Rough figures, taken from calculations and perturbed at random

With approximate DFT-HSE06, we obtain for a pair made of substitutional Zr on the Hf site and substitutional La on the Hf site in monoclinic hafnium dioxide a transition level ε(+2/+1) measured from the VBM of 0.47 eV. Calculations on a pair made of substitutional W on the Hf site and substitutional La on the Zr site in ordered Hf0.5Zr0.5O2 (space group Pc) (compositionally ordered alloy) with approximate DFT-HSE06 yield a transition level ε(0/-1) measured from the VBM of 4.11 eV.